{"compound": "Pd20Te7(11-20) [R-3] with a CoSi2(111) [Fm-3m] overlayer", "method": "ML-r2SCAN+rVV10", "work function difference (CoSi2 minus Pd20Te7) [eV]": 0.4}
{"compound": "Co2B(211) [I4/mcm] with a PrHg(100) [Pm-3m] overlayer", "method": "ML-r2SCAN+rVV10", "work function difference (PrHg minus Co2B) [eV]": -2.0}